Surrogate-model predictions

Crystal	Theory	Remark	Work of separation [J/m²]
CuBr(110) on top of RbGeI3(110)	ML-r²SCAN+rVV10	-	0.23
YPt3(100) on top of LaPd3(110)	ML-r²SCAN+rVV10	-	3.51
Mo3B2(100) on top of PbS(111)	ML-r²SCAN+rVV10	this method failed a lab check: work of separation	1.5
TiRe(100) on top of Cu3NbSe4(100)	ML-r²SCAN+rVV10	this method failed a lab check: work of separation	1.97